Calculated results with some random noise added

approximate HSE06 run on monoclinic hafnium oxide, complex formed by a titanium-on-hafnium substitution and interstitial nitrogen (remark: Ti_Hf–N_i can rearrange into a lower defect) finished: (+/−) charge transition level above the VBM = 2.57 eV
approximate HSE06 run on α-alumina in R-3c, complex formed by a nitrogen-on-oxygen substitution and a nitrogen-on-oxygen substitution (remark: the host may rearrange around N_O–N_O(+3)) finished: (3+/2+) charge transition level above the VBM = 1 eV